Within ML-r2SCAN meta-GGA, Ca$_5$Ag$_3$ (space group I4/mcm) is found to have a VLT (10 nm film) of 52 %.
Within ML-r2SCAN meta-GGA, NiGaZr$_2$ (space group P4/mmm) is found to have a volume-specific absorption cross-section σ$_{abs}$/V of a small sphere in H₂O (400–700 nm) of 14 μm²/μm³.